formula & space group & system & method & remark & result \\
\hline
monolayer PdS2 on Td-MoTe2 & - & - & ML-r²SCAN+rVV10 with HSE06 band edges & this method failed a lab check & electron Schottky barrier 0.85 eV \\
strontium zinc oxide (SrZnO₂) & No. 62 & (010) surface plane, from the bulk band edges & ML-r2SCAN meta-GGA & - & ionization potential (IP) 5.09 eV \\